crystal; functional; remark; result
non-crystalline (SiO₂)₀.₇₈₄(La₂O₃)₀.₁₃₆(TiO₂)₀.₀₈; ML-r2SCAN meta-GGA; a learned potential made the glass; predicted E_g (with band tails) 3.71 eV
non-crystalline (SiO₂)₀.₆₅(Ta₂O₅)₀.₂₅(MgO)₀.₁; ML-HSE06 hybrid DFT; a learned potential made the glass; predicted E_g (with band tails) 4.98 eV
non-crystalline (SiO₂)₀.₈₅₇(Y₂O₃)₀.₁₄₃; ML-HSE06 hybrid DFT; a learned potential made the glass; predicted E_g (with band tails) 5.89 eV
non-crystalline (SiO₂)₀.₅₈₄(SrO)₀.₂₉₂(La₂O₃)₀.₁₂₄; ML-HSE06 hybrid DFT; a learned potential made the glass; predicted E_g (with band tails) 5.58 eV
amorphous As60Al28La12 oxide; ML-HSE06 hybrid DFT; a learned potential made the glass; predicted E_g (with band tails) 4.87 eV
amorphous Al52Sc33Ti10Si5 oxide; ML-r2SCAN meta-GGA; a learned potential made the glass; predicted E_g (with band tails) 3.37 eV
non-crystalline Ga₁₆As₃₂Se₅₂; ML-HSE06 hybrid DFT; a learned potential made the glass; predicted band gap E_g excluding band-tail states 2.05 eV
non-crystalline As₄₁Se₅₉; ML-r2SCAN+D3; a learned potential made the glass; predicted band gap E_g excluding band-tail states 1.69 eV
amorphous Si94La6 oxynitride with 16% N; ML-HSE06 hybrid DFT; a learned potential made the glass; predicted E_g (with band tails) 4.80 eV
amorphous Ga60Se40; ML-r2SCAN+D3; a learned potential made the glass; predicted band gap E_g excluding band-tail states 1.72 eV
non-crystalline Ga₅Ge₃₄Si₁₀Se₅₁; ML-HSE06 hybrid DFT; a learned potential made the glass; predicted band gap E_g excluding band-tail states 1.99 eV
amorphous Te19As13Si2Se66; ML-r2SCAN+D3; a learned potential made the glass; predicted band gap E_g excluding band-tail states 1.36 eV
amorphous Se96Ta4 oxynitride with 17% N; ML-r2SCAN meta-GGA; a learned potential made the glass; predicted E_g (with band tails) 2.45 eV
non-crystalline (La₂O₃)₀.₆₆₄(Al₂O₃)₀.₁₅₅(SiO₂)₀.₁₈₂; ML-HSE06 hybrid DFT; a learned potential made the glass; predicted E_g (with band tails) 5.07 eV
non-crystalline Si₀.₇Al₀.₃O₁.₄₁₅N₀.₂₉; ML-HSE06 hybrid DFT; a learned potential made the glass; predicted E_g (with band tails) 4.96 eV
non-crystalline Ge₃₇Te₂₈S₃₅; ML-r2SCAN+D3; a learned potential made the glass; predicted band gap E_g excluding band-tail states 1.31 eV
amorphous Ge27Sb7Si13S53; ML-r2SCAN+D3; a learned potential made the glass; predicted band gap E_g excluding band-tail states 1.85 eV
amorphous Si65Al26Ti9 oxide; ML-HSE06 hybrid DFT; a learned potential made the glass; predicted E_g (with band tails) 4.63 eV
amorphous Se28Si11S61; ML-r2SCAN+D3; a learned potential made the glass; predicted band gap E_g excluding band-tail states 2.19 eV
non-crystalline Si₀.₅Al₀.₂₇Sc₀.₁₄Y₀.₀₉O₁.₅₉₇N₀.₁₀₂; ML-HSE06 hybrid DFT; a learned potential made the glass; predicted E_g (with band tails) 5.05 eV
amorphous Ge43As9Te38Si10; ML-r2SCAN+D3; a learned potential made the glass; predicted band gap E_g excluding band-tail states 1.06 eV
non-crystalline (Al₂O₃)₀.₇₃₉(SiO₂)₀.₁₇₄(MgO)₀.₀₈₇; ML-r2SCAN meta-GGA; a learned potential made the glass; predicted E_g (with band tails) 4.14 eV
non-crystalline (SiO₂)₀.₅₉(La₂O₃)₀.₁₅₄(Nb₂O₅)₀.₁₂₈(MgO)₀.₁₂₈; ML-r2SCAN meta-GGA; a learned potential made the glass; predicted E_g (with band tails) 3.66 eV
non-crystalline As₄₁Se₄₀S₁₉; ML-HSE06 hybrid DFT; a learned potential made the glass; predicted band gap E_g excluding band-tail states 2.29 eV